Machine-learning estimates, not calculations

{"compound": "AlN(11-20)/GdNbO4(010)", "method": "surrogate r2SCAN+rVV10", "work of interfacial separation [J m-2]": 2.57}
{"compound": "PtAl(111)/SrBr2(100)", "method": "surrogate r2SCAN+rVV10", "remark": "this method failed a lab check: work of separation", "work of interfacial separation [J m-2]": 0.83}
{"compound": "Pnma PbCl2(001) on R-3m YOF(0001)", "method": "surrogate r2SCAN+rVV10", "work of interfacial separation [J m-2]": 0.29}
{"compound": "RbHgF3(100)/Ho2O2Se(0001)", "method": "surrogate r2SCAN+rVV10", "work of interfacial separation [J m-2]": 1.28}
{"compound": "P63/mmc TiSe(10-10) on Fm-3m TaN(100)", "method": "surrogate r2SCAN+rVV10", "work of interfacial separation [J m-2]": 1.33}
{"compound": "AcOBr(001)/Ge(110)", "method": "surrogate r2SCAN+rVV10", "work of interfacial separation [J m-2]": 0.23}
{"compound": "Si2CN4(100)/Ca2SiO4(100)", "method": "surrogate r2SCAN+rVV10", "work of interfacial separation [J m-2]": 1.19}
{"compound": "BiF3(100)/BaCu2Se2(101)", "method": "surrogate r2SCAN+rVV10", "work of interfacial separation [J m-2]": 1.13}